Neural-network predictions for known or invented materials (not calculations)

We ran ML-r²SCAN+U and HSE06 on Ni3Lu4Ca6Sb6O30 in C2/c, no. 15 and found that its wavenumber ν̃ of the most intense IR line is 418 cm⁻¹.
We ran ML-r²SCAN+U+rVV10 and HSE06 on SnCoRb2Cl2F6 in P-1, no. 2 and found that its wavenumber ν̃ of the most intense IR line is 500 cm⁻¹.